These calculated values have been blurred a little, so none is exact

formula	symmetry	case	theory	remark	migration barrier (along [0 0 1]) [eV]
HfO2	Pca21	Zr migration by the interstitial mechanism, polar orthorhombic, charge +4	approximate r2SCAN	r2SCAN's barrier changed by +0.48 eV from the smaller supercell to the larger, so it may not be converged in the cell's size	3.19